Surrogate-model predictions

R3̄m Bi₂Te₂S (0001) covered by Fm3̄m ceria (111) by ML-r2SCAN+rVV10 → interface separation energy 0.3 J/m^2
I4/mmm Ca₄As₂O (101) covered by P3̄m1 SrMg₂Sb₂ (0001) by ML-r2SCAN+rVV10 → interface separation energy 1.1 J/m^2
I4̄ CZTS (100) covered by Pm3̄m YZn (100) by ML-r2SCAN+rVV10 (remark: this method failed a lab check: work of separation) → interface separation energy 3.1 J/m^2
R3̄c alumina (112̄3) covered by Fm3̄m protactinium nitride (100) by ML-r2SCAN+rVV10 (remark: this method failed a lab check: work of separation) → interface separation energy 1.8 J/m^2
P4/nmm TaMoN(001) on Pm-3m HfIr3(100) by ML-r2SCAN+rVV10 → interface separation energy 3.4 J/m^2
P4₂/mnm tin dioxide (101) covered by P3̄m1 zirconium disulfide (0001) by ML-r2SCAN+rVV10 → interface separation energy 0.3 J/m^2
Fm-3m Co2FeAl(110) on F-43m GaAs(110) by ML-r2SCAN+rVV10 (remark: this method failed a lab check: work of separation) → interface separation energy 2.2 J/m^2
I4̄2d silver aluminum sulfide (103) covered by P6̄m2 LiPd (101̄1) by ML-r2SCAN+rVV10 (remark: this method failed a lab check: work of separation) → interface separation energy 1.8 J/m^2
P6/mmm TiB2(0001) on Fm-3m LaS(100) by ML-r2SCAN+rVV10 → interface separation energy 2.7 J/m^2
P-3m1 CaMg2As2(0001) on Fm-3m BaF2(111) by ML-r2SCAN+rVV10 → interface separation energy 1.2 J/m^2
Pm3̄m barium stannate (100) covered by Pm3̄m YbIn (100) by ML-r2SCAN+rVV10 (remark: this method failed a lab check: work of separation) → interface separation energy 3 J/m^2
Pm3̄m strontium titanate (110) covered by I4/mmm diplatinum silicide (101) by ML-r2SCAN+rVV10 (remark: this method failed a lab check: work of separation) → interface separation energy 1 J/m^2
I4̄2d silica (001) covered by Fd3̄m silicon (100) by ML-r2SCAN+rVV10 → interface separation energy 2.1 J/m^2
Cmce phosphorus (010) covered by P6̄2m calcium monophosphide (101̄0) by ML-r2SCAN+rVV10 → interface separation energy 1 J/m^2
film of magnesium (0001) on osmium diboride (110) (ruthenium diboride structure) by ML-r2SCAN+rVV10 (remark: this method has passed no lab check, and failed one on pairs that react) → work of interfacial separation per unit area 2.5 J/m^2
Pt3Sn(111) on B-ended MoB2(0001) (rhombohedral MoB2 structure) by ML-r2SCAN+rVV10 (remark: this method has passed no lab check, and failed one on pairs that react) → work of interfacial separation per unit area 2.6 J/m^2